ML estimates for known or invented materials (not first-principles results).

Task: estimate the ML-r2SCAN, quasi-harmonic to first order result for YFeAl2O6 in Pmn21.
Answer: average linear CTE at room temperature (r2SCAN) 7.2 ppm/K

Task: estimate the ML-r2SCAN meta-GGA result for Nd3Y3ThS11 in Pnma, no. 62.
Answer: ε∞ 7.09

Task: estimate the ML-r2SCAN meta-GGA result for Tl2(HF2)2F in P-1, no. 2.
Answer: G-modulus 7.0 GPa

Q: What does ML-r2SCAN meta-GGA give for Cu9SnAs2S12 in I-42m?
A: The bulk modulus is 81 GPa.

Q: What does ML-RPBE give for CaCo5Zn7 (1 1 0) in Imm2, no. 44?
A: The nitrogen adsorption energy calculated with the RPBE functional is -0.24 eV.

Q: What does ML-r2SCAN meta-GGA give for N2RhZn3Ga4 in P-4m2, no. 115?
A: The formation energy from the elements is -0.26 eV atom⁻¹.

Q: What does ML-r2SCAN+rVV10 give for CrPSeS11 in P-6 (remark: without LO-TO splitting)?
A: The highest Γ-point phonon frequency is 593 cm-1.

Q: What does ML-HSE06 + spin-orbit coupling give for Zn0.9375Mg0.0625S/In0.1875Al0.5625Ga0.25As on GaAs(110) (remark: this method failed a lab check)?
A: The valence-band edge of Zn0.9375Mg0.0625S above that of In0.1875Al0.5625Ga0.25As is -1.35 eV.

Task: estimate the ML-r2SCAN meta-GGA result for the (130) surface of Ni2CuB in Cmcm.
Answer: work function φ 5.07 eV

Task: estimate the ML-r2SCAN meta-GGA result for the (10-10) surface of Ca5Ni2O9 in P321 (from the bulk band edges).
Answer: VBM depth below vacuum 4.08 eV

Q: What does ML-r2SCAN+rVV10 give for InSnSiP in Pmc21, no. 26 (remark: without LO-TO splitting)?
A: The highest Γ-point phonon frequency is 421 cm-1.

Task: estimate the ML-r2SCAN meta-GGA result for CaNi2In9 in P6/mmm, no. 191.
Answer: bulk modulus 58 GPa

Task: estimate the ML-r2SCAN+rVV10 result for LaPS4 in P21/c.
Answer: average electron effective mass 1.48 m₀

Task: estimate the ML-r2SCAN meta-GGA result for ScNiAu in I4mm, no. 107.
Answer: bulk modulus 132 GPa

Task: estimate the ML-r2SCAN+rVV10 result for Ag2WS4 (2L) (remark: this method failed a lab check).
Answer: work of adhesion 0.232 J/m^2

Task: estimate the ML-HSE06 hybrid DFT result for Li2Ag2Ni2GeSiO8 in P-4.
Answer: formation energy from the elements -1.63 eV atom⁻¹